Neural-network predictions for possibly hypothetical materials (not simulated directly)

With ML-r2SCAN+rVV10 with HSE06 band edges, we obtain for SiC₂N₄(110) [Pn-3m]/Cu₂ZnGeSe₄(001) [I-42m] a valence band discontinuity ΔEv (positive if higher in SiC₂N₄) of -2.6 eV.

Calculations on Fm-3m RbH(100) on R-3c Al2O3(0001) with ML-r2SCAN+rVV10 with HSE06 band edges yield a valence band discontinuity ΔEv (positive if higher in RbH) of 1.9 eV.

With ML-r2SCAN+rVV10 with HSE06 band edges, we obtain for Ba₃P₂O₈(0001) [R-3m]/BaZrO₃(100) [Pm-3m] a valence band discontinuity ΔEv (positive if higher in Ba₃P₂O₈) of -0.8 eV.

With ML-r2SCAN+rVV10 with HSE06 band edges, we obtain for ZrGeO₄(001) [I4₁/a]/InP(110) [F-43m] a valence band discontinuity ΔEv (positive if higher in ZrGeO₄) of -3.2 eV.

With ML-r2SCAN+rVV10 with HSE06 band edges, we obtain for ZnSnAs₂(110) [I-42d]/Ge(100) [Fd-3m] a valence band discontinuity ΔEv (positive if higher in ZnSnAs₂) of -0.5 eV.

Calculations on Ca₂V₂O₇(001) [P-1]/Mg₂Si(111) [Fm-3m] with ML-r2SCAN+rVV10 with HSE06 band edges yield a valence band discontinuity ΔEv (positive if higher in Ca₂V₂O₇) of -4.2 eV.

With ML-r2SCAN+rVV10 with HSE06 band edges, we obtain for MgI₂(0001) [P-3m1]/Li₂CeN₂(0001) [P-3m1] a valence band discontinuity ΔEv (positive if higher in MgI₂) of -3.3 eV.

With ML-r2SCAN+rVV10 with HSE06 band edges, we obtain for PbSe(100) [Fm-3m]/Si₂N₂O(010) [Cmc2₁] a valence band discontinuity ΔEv (positive if higher in PbSe) of 1.9 eV.

Calculations on Cu₂CdGeTe₄(110) [I-42m]/CuGaSe₂(101) [I-42d] with ML-r2SCAN+rVV10 with HSE06 band edges yield a valence band discontinuity ΔEv (positive if higher in Cu₂CdGeTe₄) of 0.3 eV.

Calculations on P63/m Si3N4(10-10) on Fm-3m Rb2Se(110) with ML-r2SCAN+rVV10 with HSE06 band edges yield a valence band discontinuity ΔEv (positive if higher in Si₃N₄) of -0.8 eV.

With ML-r2SCAN+rVV10 with HSE06 band edges, we obtain for Ba₃W₂O₉(11-23) [R-3c]/CsS(011) [Immm] a valence band discontinuity ΔEv (positive if higher in Ba₃W₂O₉) of -2.7 eV.

Calculations on SnSb₂Te₄(0001) [R-3m]/As₂Se₃(010) [P2₁/c] with ML-r2SCAN+rVV10 with HSE06 band edges yield a valence band discontinuity ΔEv (positive if higher in SnSb₂Te₄) of 0.9 eV.